Output of a DFT surrogate for materials that may not exist (not first-principles results)

[ML-r²SCAN with HSE06 band edges] CoPt contact to GaN(0001) (remark: this method failed a lab check): electron barrier = 1.58 eV
[ML-r²SCAN] yttrium nickel phosphide (YNiP) [No. 194]: plasma frequency = 3.61 eV
[ML-r²SCAN] TiMn₃Nb₄V₄B₂₄ [No. 187]: bulk modulus = 271 GPa
[ML-HSE06 + spin-orbit coupling] Si₀.₁₂₅Ge₀.₈₄₃₇₅Sn₀.₀₃₁₂₅/AlₓGa₁₋ₓP (x = 0.6875) interface, strained to GaAs₀.₁₈₇₅P₀.₈₁₂₅ (001) (remark: this method failed a lab check): hole barrier from the first layer into the second = 1.66 eV
[ML-r²SCAN+rVV10] rubidium bismuth bromide (Rb₃Bi₂Br₉) [No. 164], (0001) facet, from the bulk band edges: ionization potential = 6.32 eV
[ML-r²SCAN+D3] a-Si₀.₃₂Se₀.₂₅S₀.₄₃ (remark: a learned potential made the glass): predicted gap without tail states = 2.79 eV
[ML-r²SCAN] barium gallium oxide (Ba₂GaO₃) [No. 130]: hole mass = 1.35 m_e
[ML-HSE] strontium bismuth oxide (SrBi₂O₄) [No. 59]: predicted band gap = 3.39 eV
[ML-r²SCAN] amorphous SiO₂/HfO₂ stack with an oxide layer whose cations are 75% calcium and 25% zirconium (remark: a learned potential made the glass; this method failed a lab check; the HfO2 is largely crystalline): threshold shift = -0.691 V
[ML-r²SCAN with HSE06 band edges] Al₄GeO₈ [No. 12], Al_Ge center (remark: further charges may be stable): transition level above valence band (0/-1) = 1.75 eV
[ML-r²SCAN] intermetallic NiPd₄ [No. 139]: predicted band gap = 0.00 eV
[ML-r²SCAN+rVV10] RbNa8Ga3P6 [P1], temperature: 300: mean lattice thermal conductivity with one isotope of each element at 300 K by the Boltzmann equation in r2SCAN = 0.79 W/(m K)
[ML-r²SCAN] intermetallic Pd₂Ag₃Cu₃ [No. 12]: plasma frequency = 6.28 eV
[ML-r²SCAN+rVV10 with HSE06 band edges] NbSe₂(0001) [P6₃/mmc] contact to GaN(0001)B [P6₃mc], fit 3 (remark: this method failed a lab check): electron barrier = 2.19 eV
[ML-r²SCAN+rVV10] a-Sn₀.₁₄Ta₀.₀₃Sb₀.₀₈Se₀.₇₅ (remark: a learned potential made the glass): formation energy = -0.18 eV/atom
[ML-r²SCAN+rVV10] a-Ga₀.₂₄Sb₀.₂₁Te₀.₄₉Se₀.₀₆ (remark: a learned potential made the glass): formation energy = -0.19 eV/atom
[ML-r²SCAN] cubic ZrOS, (100) facet: ionization potential = 6.01 eV
[ML-r²SCAN+rVV10] a-Al₀.₆₉Mg₀.₃₁O₁.₃₄₅ (remark: a learned potential made the glass): formation energy = -3.15 eV/atom
[ML-r²SCAN] amorphous Ge25Si3Te68Se4 (remark: a learned potential made the glass): static dielectric constant = 23.8
[ML-r²SCAN+rVV10] Ta₃TeBr₇ [No. 216] (remark: without LO-TO splitting): highest zone-center phonon = 292 cm-1
[ML-r²SCAN+rVV10] Ca(001)/Al-terminated Ta₂AlC(0001) (remark: this method failed a lab check): work of separation = 1.76 J/m²
[ML-HSE06, on the structure from r²SCAN] platinum tin oxide (Pt₂SnO₆) [No. 15]: electronic permittivity in HSE06 = 5.75
[ML-DD-RSH-CAM] Ca3SiO [Pnma], O vacancy (remark: further charges may be stable): transition level above valence band (+1/0) = 0.18 eV
[ML-r²SCAN] BaCa7Ge16O40 [Cm], (010) surface: surface energy = 1.28 J/m2
[ML-r²SCAN] crystalline HfTaN2 on amorphous HfO2 with 7 O/nm² between them (remark: a learned potential made the glass; this method failed a lab check): effective work function = 4.39 eV
[ML-r²SCAN] cesium rhodium copper nitride (Cs₂RhCuN) [No. 123]: predicted band gap = 0.00 eV
[ML-r²SCAN] La4NiGa [P4/nmm]: predicted band gap = 0.00 eV
[ML-r²SCAN+rVV10 with HSE06 band edges] Cu₃Au(111)/KBr(001): electron barrier = 2.59 eV
[ML-r²SCAN with HSE06 band edges] BaGeO₃ [No. 15], Co_Ge center, in the growth that favours it most (remark: further charges may be stable): formation energy with Fermi level in mid gap = 0.81 eV
[ML-r²SCAN] a-Al₀.₄₅Si₀.₃Sr₀.₂₅O₁.₅₂₅ (remark: a learned potential made the glass): formation energy = -3.16 eV/atom
[ML-r²SCAN] RbCa2ReN4 [Pmn21]: mean linear thermal expansion at 300 K = 11.1 ppm/K
[ML-HSE06 + spin-orbit coupling] In0.4375Ga0.5625As/GaAs on InP(001) (remark: this method failed a lab check): hole barrier from the first layer into the second = -0.15 eV